amorphous Ta44Y42Hf14 oxide by ML-r2SCAN with HSE06's shift (remark: a learned potential made the glass; this method failed a lab check) -> refractive index at 633 nm 2.069
amorphous 63TiO₂-37ZrO₂ (mol%) by ML-r2SCAN with HSE06's shift (remark: a learned potential made the glass; this method failed a lab check) -> refractive index at 633 nm 2.343
amorphous Sn54W46 oxide by ML-r2SCAN with HSE06's shift (remark: a learned potential made the glass; this method failed a lab check) -> refractive index at 633 nm 1.961
amorphous 56.2GeO₂-17B₂O₃-13.7Al₂O₃-13.1SiO₂ (mol%) by ML-r2SCAN with HSE06's shift (remark: a learned potential made the glass; this method failed a lab check) -> refractive index at 633 nm 1.582
amorphous In47Al38Si15 oxide by ML-r2SCAN with HSE06's shift (remark: a learned potential made the glass; this method failed a lab check) -> refractive index at 633 nm 1.836
amorphous 45.1SiO₂-32.9CaO-15.9Al₂O₃-6.1B₂O₃ (mol%) by ML-r2SCAN with HSE06's shift (remark: a learned potential made the glass; this method failed a lab check) -> refractive index at 633 nm 1.592
amorphous Ni58Nb42 oxide by ML-r2SCAN with HSE06's shift (remark: a learned potential made the glass; this method failed a lab check) -> refractive index at 633 nm 2.123
amorphous 58HfO₂-39BaO-3ZrO₂ (mol%) by ML-r2SCAN with HSE06's shift (remark: a learned potential made the glass; this method failed a lab check) -> refractive index at 633 nm 1.940
amorphous 33.3Ta₂O₅-38.7HfO₂-28ZnO (mol%) by ML-r2SCAN with HSE06's shift (remark: a learned potential made the glass; this method failed a lab check) -> refractive index at 633 nm 2.090
amorphous 34.4Ta₂O₅-19.2Y₂O₃-40HfO₂-6.4La₂O₃ (mol%) by ML-r2SCAN with HSE06's shift (remark: a learned potential made the glass; this method failed a lab check) -> refractive index at 633 nm 2.077
amorphous 87.6SiO₂-6.7Al₂O₃-5.6B₂O₃ (mol%) by ML-r2SCAN with HSE06's shift (remark: a learned potential made the glass; this method failed a lab check) -> refractive index at 633 nm 1.472
amorphous 78.6Y₂O₃-21.4TeO₂ (mol%) by ML-r2SCAN with HSE06's shift (remark: a learned potential made the glass; this method failed a lab check) -> refractive index at 633 nm 2.015
amorphous 61.3Al₂O₃-24.2SiO₂-14.5BaO (mol%) by ML-r2SCAN with HSE06's shift (remark: a learned potential made the glass; this method failed a lab check) -> refractive index at 633 nm 1.643
a-Al₀.₆₇Ge₀.₃₃O₀.₉₂₁N₀.₄₉₆ by ML-r2SCAN with HSE06's shift (remark: a learned potential made the glass; this method failed a lab check) -> refractive index at 633 nm 1.890
amorphous 48.7SrO-47.7PbO-3.6Bi₂O₃ (mol%) by ML-r2SCAN with HSE06's shift (remark: a learned potential made the glass; this method failed a lab check) -> refractive index at 633 nm 2.205
amorphous 39.8In₂O₃-29.7Ga₂O₃-30.5ZnO (mol%) by ML-r2SCAN with HSE06's shift (remark: a learned potential made the glass; this method failed a lab check) -> refractive index at 633 nm 2.044
amorphous 47.9TiO₂-31.9ZrO₂-13.8SiO₂-6.4Y₂O₃ (mol%) by ML-r2SCAN with HSE06's shift (remark: a learned potential made the glass; this method failed a lab check) -> refractive index at 633 nm 2.162
amorphous Si62Ti20Mg18 oxynitride with 19% N by ML-r2SCAN with HSE06's shift (remark: a learned potential made the glass; this method failed a lab check) -> refractive index at 633 nm 1.798
amorphous 48SiO₂-37.7BaO-14.3B₂O₃ (mol%) by ML-r2SCAN with HSE06's shift (remark: a learned potential made the glass; this method failed a lab check) -> refractive index at 633 nm 1.620
amorphous 50.4In₂O₃-37.6WO₃-12SnO₂ (mol%) by ML-r2SCAN with HSE06's shift (remark: a learned potential made the glass; this method failed a lab check) -> refractive index at 633 nm 2.074
amorphous La52Zr48 oxynitride with 8% N by ML-r2SCAN with HSE06's shift (remark: a learned potential made the glass; this method failed a lab check) -> refractive index at 633 nm 2.166
amorphous 64.9ZnO-19.6In₂O₃-15.5Al₂O₃ (mol%) by ML-r2SCAN with HSE06's shift (remark: a learned potential made the glass; this method failed a lab check) -> refractive index at 633 nm 1.968
amorphous Ba59Bi41 oxide by ML-r2SCAN with HSE06's shift (remark: a learned potential made the glass; this method failed a lab check) -> refractive index at 633 nm 2.062
amorphous Al36Pb34B18Sn12 oxynitride with 45% N by ML-r2SCAN with HSE06's shift (remark: a learned potential made the glass; this method failed a lab check) -> refractive index at 633 nm 2.209
amorphous Si90Ga10 oxynitride with 20% N by ML-r2SCAN with HSE06's shift (remark: a learned potential made the glass; this method failed a lab check) -> refractive index at 633 nm 1.604
amorphous Hf79Zr16Ta5 oxynitride with 50% N by ML-r2SCAN with HSE06's shift (remark: a learned potential made the glass; this method failed a lab check) -> refractive index at 633 nm 2.514
amorphous 69.1TiO₂-26.2SrO-4.7Ta₂O₅ (mol%) by ML-r2SCAN with HSE06's shift (remark: a learned potential made the glass; this method failed a lab check) -> refractive index at 633 nm 2.164
amorphous La54Si38Zr8 oxide by ML-r2SCAN with HSE06's shift (remark: a learned potential made the glass; this method failed a lab check) -> refractive index at 633 nm 1.885
a-Mg₀.₇₈K₀.₂₂O₀.₄₆₄N₀.₂₈₄ by ML-r2SCAN with HSE06's shift (remark: a learned potential made the glass; this method failed a lab check) -> refractive index at 633 nm 1.936
amorphous 36.1Na₂O-63.9CaO (mol%) by ML-r2SCAN with HSE06's shift (remark: a learned potential made the glass; this method failed a lab check) -> refractive index at 633 nm 1.799
a-Nb₀.₄Si₀.₃₇Al₀.₂₃O₀.₈₃₄N₀.₈₃₄ by ML-r2SCAN with HSE06's shift (remark: a learned potential made the glass; this method failed a lab check) -> refractive index at 633 nm 2.205
amorphous 43SiO₂-37ZnO-14HfO₂-6WO₃ (mol%) by ML-r2SCAN with HSE06's shift (remark: a learned potential made the glass; this method failed a lab check) -> refractive index at 633 nm 1.743